Machine-learning estimates, not calculations

* 2H-WS2, complex of Mo replacing a W atom and Ta replacing a W atom: ML-estimated HSE06 energy gain upon Mo_W(0) + Ta_W(-1) → Mo_W–Ta_W(-1) -0.16 eV